Neural-network predictions for known or invented materials (not simulated directly):

ML-r2SCAN+rVV10 run on AlF₃(011̄2)/PtSi(011) junction finished: shortest distance across = 1.8 Å
ML-r2SCAN+U shifted to the HSE06 gap run on rhombohedral HfO₄Pb₂ (R3̄m) finished: birefringence at 589 nm = 0.08
ML-r2SCAN meta-GGA run on orthorhombic Cu₂KMoS₄ (Ama2) finished: r2SCAN gap without the coupling = 0.4 eV
ML-r2SCAN meta-GGA run on MgAg2Zn2 (P21/m) finished: reflectance (650 nm) = 69 %
ML-r2SCAN+rVV10 run on triclinic ClGe₁₆H₁₂OSY (P1̄) finished: distance to the next conduction band = 0.1 eV
ML-r2SCAN meta-GGA run on rhombohedral Nb₃RuV₈ (R3m) finished: states at Fermi level = 0.7 per eV per atom
ML-r2SCAN with spin–orbit coupling run on orthorhombic B₂Ca₃N₄ (Cmce) finished: r2SCAN gap with the coupling = 3.0 eV
ML-r2SCAN meta-GGA run on Mg2F (Cmcm) finished: states at Fermi level with spin-orbit coupling = 0.16 per eV per atom
ML-r2SCAN meta-GGA run on tetragonal Bi₄Pd₃ScSr₂ (P4̄m2) finished: longitudinal sound speed = 3.2 km/s
ML-r2SCAN meta-GGA run on cubic Co₂O₆OsPb (Fm3̄m) finished: interband ε2 (0.5 eV) = 12
ML-r2SCAN and HSE06 run on monoclinic Gd₁₁S₂₄Y₅ (C2) finished: largest longitudinal d = 4 pC/N
ML-r2SCAN meta-GGA run on orthorhombic Ba₄Ge₃Si (Pmm2) finished: hydrostatic bulk modulus = 31 GPa
ML-r2SCAN meta-GGA run on UFe12Si6Pd2 (R3) finished: elastic constant (C44) = 61 GPa
ML-r2SCAN meta-GGA run on tetragonal AsFFeRa (P4/nmm) finished: distance to the next valence band of its spin = 0.22 eV
ML-r2SCAN meta-GGA run on CrTi3O10 (P-4m2) finished: magnon bandwidth = 82 meV
ML-r2SCAN+rVV10 run on orthorhombic AsSc₅Te₄ (Immm) finished: interband ε2 (1 eV) = 7